Estimated by a model fitted to DFT

When Cl substituting for P next to an In_Ga substitution in 3C-GaP is calculated with ML-predicted HSE06, the binding energy of the pair in charge state +2 is 0.18 eV. When the Cd_Si-N_Si complex in 4H-SiC is calculated with ML-predicted HSE06, the defect-pair binding energy for Cd_Si(0) + N_Si(+1) → Cd_Si–N_Si(+1) is 0.96 eV.